ML estimates for known or invented materials (not first-principles results).

Calculations on AgZn2AlTe4 (I-42m) with ML-HSE06+D3 yield an estimated band-gap energy (incl. SOC) of 1.89 eV.
With ML-DFT-r2SCAN, we obtain for Zr7CuSnSb4 (I-42m) a visible light transmittance of a 10 nm film of 31.0 %.
Calculations on ZnCu3Si2Rh2Cl4 (P-4m2) with ML-DFT-r2SCAN yield a magnetic moment per atom of 0.000 μB per atom.
With ML-DFT-r2SCAN, we obtain for C12H19BO3 (P-1) a binding energy of the electron polaron of 176 meV.